Values estimated by a neural network for known or invented materials (not calculations):

With ML-DFT-r2SCAN, we obtain for a neutral V_O center in triclinic Li4CSc3O8 [P-1, no. 2] (O-rich conditions) an energy of formation of 4.4 eV.
With ML-DFT-r2SCAN, we obtain for a neutral V_Ba center in tetragonal BaAu2F8 [I4/mmm, no. 139] (Ba-rich conditions) an energy of formation of 13.7 eV.
Calculations on P6/mmm YB2(10-11) on Pa-3 RuTe2(100) with ML-r2SCAN+rVV10 with HSE06 band edges (remark: this method failed a lab check) yield a Schottky barrier height for electrons of -0.4 eV.
With ML-r2SCAN+rVV10, we obtain for cubic Fr2LiGdI6 [Fm-3m, no. 225] an effective mass of holes of 1.1 m_e.
With ML-DFT-r2SCAN, we obtain for a (105)-oriented surface of tetragonal SrLaYbO4 [I4mm, no. 107] an ionization potential of 4.2 eV.
With ML-DFT-r2SCAN, we obtain for tetragonal Cs2Cd5PbSe8 [P4mm, no. 99] a formation energy of -0.8 eV atom⁻¹.
With ML-DFT-PBEsol, we obtain for tetragonal ZrMnAl2 [P4/mmm, no. 123] a formation energy of -0.3 eV atom⁻¹.
With ML-r2SCAN with HSE06 band edges, we obtain for interstitial H in Ba2ZrTiO6 [Fm-3m] (remark: further charges may be stable) a transition level ε(+/0) measured from the VBM of 3.7 eV.